Estimates, from a fitted model

# ML-estimated enthalpy of formation [eV per atom]
PaF5 | -3.88